Machine-learning estimates, not calculations

| Crystal | Theory | Remark | Result |
|---|---|---|---|
| Pt2Te3(0001) [R-3m]/potassium hexachloropalladate(IV) (100) [Fm-3m] junction | surrogate r2SCAN+rVV10 | this method failed a lab check: work of separation | work of separation (WoS) 0.2 J/m2 |
| dinickel silicide (100) [Pnma]/bismuth iridate (100) [Fd-3m] junction | surrogate r2SCAN+rVV10 | - | work of separation (WoS) 2.2 J/m2 |
| cadmium fluoride (110) with a silver(111) overlayer | surrogate r2SCAN+rVV10 | this method failed a lab check: a work of adhesion's change between two substrates | interfacial cleavage energy 0.9 J/m2 |
| CoSn(0001) [P6/mmm]/niobium diselenide (0001) [P63/mmc] junction | surrogate r2SCAN+rVV10 | - | work of separation (WoS) 1.6 J/m2 |
| PdCoO2(01-12) [R-3m]/silver thioarsenite (11-20) [R3c] junction | surrogate r2SCAN+rVV10 | this method failed a lab check: work of separation | work of separation (WoS) 1.2 J/m2 |
| AuSn4(010) [Ccce]/trivanadium silicide (100) [Pm-3n] junction | surrogate r2SCAN+rVV10 | - | work of separation (WoS) 2.6 J/m2 |
| zirconium dodecaboride (100) [Fm-3m]/manganese sulfide (100) [Fm-3m] junction | surrogate r2SCAN+rVV10 | this method failed a lab check: work of separation | work of separation (WoS) 1.7 J/m2 |
| lanthanum oxybromide (001) [P4/nmm]/zinc aluminate (110) [Fd-3m] junction | surrogate r2SCAN+rVV10 | - | work of separation (WoS) 0.6 J/m2 |
| Pnma TiSi(210) on P213 RuGe(100) | surrogate r2SCAN+rVV10 | this method failed a lab check: work of separation | work of separation (WoS) 3.4 J/m2 |
| tricalcium tungstate (10-1) [P21/c]/silicon nitride (10-10) [P31c] junction | surrogate r2SCAN+rVV10 | - | work of separation (WoS) 3.4 J/m2 |
| zirconium nitride (100) [Fm-3m]/dimolybdenum nitride (001) [I41/amd] junction | surrogate r2SCAN+rVV10 | - | work of separation (WoS) 2.3 J/m2 |
| Nb5B6(010) [Cmmm]/hafnium dihydride (101) [I4/mmm] junction | surrogate r2SCAN+rVV10 | - | work of separation (WoS) 3.2 J/m2 |
| Sc3InN(110) [Pm-3m]/zirconia(110) [Pca21] junction | surrogate r2SCAN+rVV10 | this method failed a lab check: work of separation | work of separation (WoS) 2.4 J/m2 |
| rock salt-type tantalum nitride (001) with a potassium(110) overlayer | surrogate r2SCAN+rVV10 | this method has passed no lab check, and failed one on pairs that react | interfacial cleavage energy 0.7 J/m2 |
| strontium oxide (100) [Fm-3m]/zinc fluoride (100) [P42/mnm] junction | surrogate r2SCAN+rVV10 | - | work of separation (WoS) 0.7 J/m2 |
| gallium arsenide (100) [F-43m]/zinc tin antimonide (100) [I-42d] junction | surrogate r2SCAN+rVV10 | - | work of separation (WoS) 1.5 J/m2 |
| TmAu(110) [Pm-3m]/sodium arsenide (10-10) [P63/mmc] junction | surrogate r2SCAN+rVV10 | this method failed a lab check: work of separation | work of separation (WoS) 0.9 J/m2 |
| P42/mnm CoGa3(001) on Pm-3m ZrIr3(100) | surrogate r2SCAN+rVV10 | - | work of separation (WoS) 5 J/m2 |
| tantalum hemicarbide (0001) [P-3m1]/CoGa(110) [Pm-3m] junction | surrogate r2SCAN+rVV10 | - | work of separation (WoS) 4.7 J/m2 |
| BaNbO3(110) [Pm-3m]/scandium aluminate (001) [Pnma] junction | surrogate r2SCAN+rVV10 | this method failed a lab check: work of separation | work of separation (WoS) 1.9 J/m2 |
| ScPd3(111) [Pm-3m]/cadmium fluoride (110) [Fm-3m] junction | surrogate r2SCAN+rVV10 | this method failed a lab check: work of separation | work of separation (WoS) 1.7 J/m2 |
| dititanium oxide (0001) [P-3m1]/Ba5Ta4O15(0001) [P-3m1] junction | surrogate r2SCAN+rVV10 | this method failed a lab check: work of separation | work of separation (WoS) 1.9 J/m2 |
| Sc3InN(111) [Pm-3m]/lanthanum gallate (110) [Pnma] junction | surrogate r2SCAN+rVV10 | this method failed a lab check: work of separation | work of separation (WoS) 2.5 J/m2 |
| tantalum hemicarbide (0001) with a CuAu(101) overlayer | surrogate r2SCAN+rVV10 | this method has passed no lab check, and failed one on pairs that react | interfacial cleavage energy 4.1 J/m2 |
| tungsten ditelluride (001) [Pmn21]/Ca4Sb2O(001) [I4/mmm] junction | surrogate r2SCAN+rVV10 | this method failed a lab check: work of separation | work of separation (WoS) 0.4 J/m2 |
| Fd-3m YRh2(110) on P-421c Pd4Se(100) | surrogate r2SCAN+rVV10 | - | work of separation (WoS) 3.9 J/m2 |
| LaGa2(10-11) [P6/mmm]/iron(110) [Im-3m] junction | surrogate r2SCAN+rVV10 | - | work of separation (WoS) 2.8 J/m2 |
| aluminum phosphide (110) [F-43m]/zinc fluoride (110) [P42/mnm] junction | surrogate r2SCAN+rVV10 | - | work of separation (WoS) 1.6 J/m2 |
| Ti2AlC(0001) [P63/mmc]/hafnium oxide (010) [Pbca] junction | surrogate r2SCAN+rVV10 | this method failed a lab check: work of separation | work of separation (WoS) 3.3 J/m2 |
| Cu(001) on Ti-ended Ti5Si3(10−11) (Mn5Si3 structure) | surrogate r2SCAN+rVV10 | this method has passed no lab check, and failed one on pairs that react | interfacial cleavage energy 3.3 J/m2 |
| cadmium telluride (111)B [F-43m]/SrSi6N8(010) [Imm2] junction | surrogate r2SCAN+rVV10 | - | work of separation (WoS) 0.7 J/m2 |
| Ni3Sn4(001) [C2/m]/Ca4Sb2O(001) [I4/mmm] junction | surrogate r2SCAN+rVV10 | this method failed a lab check: work of separation | work of separation (WoS) 1 J/m2 |